Estimates from a network trained on simulations for known or invented materials (not first-principles results):

When Zr_Y in Sc₃YO₆ (Ia3̄) is calculated with an ML model of the study of a defect (r²SCAN, against HSE06's band edges) (remark: further charges may be stable), the defect's formation energy in mid-gap, under the growth that favours it is -1.83 eV.

We ran ML-DD-RSH-CAM on Tm_Cd in ordered Mg₀.₅Cd₀.₅O (Cm) (remark: further charges may be stable; 4f levels left out) and found that its transition level above valence band (+1/0) is 3.59 eV.

When ZnSnAs₂(101) (I4̄2d) grown on MoS₂(0001) (P6₃/mmc) is calculated with ML-r²SCAN+rVV10 with HSE06 band edges, the valence offset (film less substrate) is 0.66 eV.

When the (100) BaS surface (Fm3̄m) is calculated with ML-r²SCAN+rVV10, the ionization energy is 4.42 eV.